ZrGa deposited on AlSb(001) was studied in ML-r²SCAN, where its interfacial energy equals 0.49 J/m².
Within ML-r²SCAN, InBi deposited on 6H-SiC(0001) is found to have an interfacial energy of 1.80 J/m².
Y2In deposited on ZnTe(001) was studied in ML-r²SCAN, where its interfacial energy equals -1.12 J/m².
Within ML-r²SCAN, V3Sn deposited on ZnO(0001) is found to have an interfacial energy of -1.23 J/m².
Within ML-r²SCAN, PdPb2 on AlSb(001) is found to have an interfacial energy of 0.43 J/m².
Mo2N on ZnO(0001) was studied in ML-r²SCAN, where its interfacial energy equals 0.21 J/m².
Sc5Si3 on β-Ga2O3(001) was studied in ML-r²SCAN, where its interfacial energy equals -3.55 J/m².
YPt2 deposited on 4H-SiC(0001) was studied in ML-r²SCAN, where its interfacial energy equals 1.19 J/m².
Within ML-r²SCAN, Sn deposited on c-BN(001) is found to have an interfacial energy of 4.62 J/m².
Ru2Si deposited on Ge(001) was studied in ML-r²SCAN, where its interfacial energy equals 0.80 J/m².
Within ML-r²SCAN, RhGe deposited on F-terminated diamond(001) is found to have an interfacial energy of -2.70 J/m².
Fe3Si deposited on Cd2SeTe(001) was studied in ML-r²SCAN, where its interfacial energy equals 1.95 J/m².